Formula; Space group; Case; Method; Remark; Result
monoclinic HfO6Ti2; C2/c; (11-1)-oriented surface, from the bulk band edges; ML-hybrid DFT (HSE06); -; IP 8.5 eV
amorphous Fe–Ta–Si–B (70 at.% Fe, 9 at.% Ta, 14 at.% Si and 7 at.% B); -; -; ML-DFT (r2SCAN); "a learned potential made the glass; the modulus is about 15% above a fully relaxed glass's"; E 160 GPa